Machine-learning estimates for known or invented materials (not simulated directly):

Th10Hf5TiSe32 (space group P2) was studied in ML-r²SCAN, where its electronic permittivity by r2SCAN equals 9.9.
YbBaSi4N7 (space group P6_3mc) was studied in ML-HSE, where its electronic permittivity equals 4.71.
Within ML-HSE, Hf2N2Te (space group P42/nmc) is found to have an electronic permittivity of 8.4.
Within ML-r²SCAN, Zr3Zn4Ge3O16 (space group P-1) is found to have an electronic permittivity by r2SCAN of 3.95.
Within ML-HSE, SrCaYWO6 (space group C2/m) is found to have an electronic permittivity of 4.28.
Within ML-HSE, MoFeGaO6 (space group P4_2nm) is found to have an electronic permittivity of 6.15.
Within ML-r²SCAN, KHI2 (space group C2) is found to have an electronic permittivity of 2.96.
Within ML-HSE, BaInReO6 (space group P-31c) is found to have an electronic permittivity of 4.09.